# Output of a DFT surrogate for possibly hypothetical materials

When Mg₂SnSiAs₄ (I-4) is calculated with ML-r2SCAN+rVV10, the electron effective mass m* is 0.252 mₑ.
We ran ML-r2SCAN+rVV10 on a-Si₀.₉₅Ba₀.₀₅OxNy (N/(N+O) = 0.15) (remark: a learned potential made the glass) and found that its ΔE_form is -2.64 eV/atom.